Wherever a method is named below, the value is a machine-learned estimate of what it would give, not a calculation or measurement. Some random noise has been added.

Modelling an extra H atom between lattice sites at the plane of contact between TaGe2 (CrSi2 type) and Si(110) (remark: an idealized interface) with ML-r2SCAN, one finds that the minimum segregation energy (interface minus semiconductor interior, at the most favourable site) is -1.9 eV.
The value we adopt for the ML-HSE06 binding energy of a substitutional Sc atom next to substitutional Ca in silicon (remark: all defects neutral) is 2.5 eV.
The table lists the ML-HSE06 pair binding energy (neutral charge states, negative if unbound) for S substituting for O in the first coordination shell of Si on the O sublattice in monoclinic HfO2 as -0.4 eV.
For Ge containing the Na_i defect and W on the Ge sublattice as nearest neighbours, we find the ML-HSE06 neutral-pair binding energy (positive when the pair is more stable than its separate neutral parts) to be 1.3 eV.
For the Zn interstitial at the boundary between SiGe(110) and a film of Sb (arsenic type) (remark: an idealized interface), we find the ML-r2SCAN segregation energy (minimum dopant energy over interface sites minus its energy within the semiconductor) to be about -1.8 eV.
The ML-r2SCAN+rVV10 data give the work of separation for an interface holding 10.3 B atoms per square nanometre between TiN(001) and Ti-ended Ti2AlC(0001) (211 MAX structure) (remark: this method has passed no lab check, and failed one on pairs that react) as about 2.6 J/m2.
In the case of orthorhombic Si2N2O containing a single Cu interstitial and the V_Si defect as nearest neighbours, the binding energy (separated minus paired, all defects neutral) from ML-HSE06 is 8.1 eV.
With the ML-r2SCAN functional, the segregation energy (dopant energy at the best interface site minus that inside the semiconductor) for the Cr interstitial located at the Si(001)/amorphous Ga0.9Al0.1O1.5 boundary (remark: an idealized interface; a learned potential made the glass) works out to about -0.10 eV.
In ML-HSE06, the neutral complex binding energy associated with a complex of interstitial S and the Br-on-Si substitution at nearest-neighbour separation in SiGe, ordered as zinc blende (the real alloy is random) is 2.4 eV.
The ML-HSE06 result for the binding energy (separated minus paired, all defects neutral) of the As vacancy with substitutional Al on the B site as its nearest neighbour in BAs (F-43m) is 2.6 eV.
This section concerns an extra O atom between lattice sites at an interface site in the amorphous Ta0.9Nb0.1O2.5/Si(001) stack (remark: an idealized interface; a learned potential made the glass), whose bulk-to-interface transfer energy (dopant energy at the best interface site minus that in the semiconductor) in ML-r2SCAN is -0.75 eV.
In the case of an interstitial W atom and the Li_i defect in adjacent positions in the crystalline InGaZnO4, with Ga and Zn ordered in rows lattice (remark: all defects neutral), the defect-pair binding energy from ML-HSE06 is -0.2 eV.
The segregation energy for In on a host lattice site located at the Ge(001)/YSn3 boundary (remark: an idealized interface), according to ML-r2SCAN, is -1.2 eV.
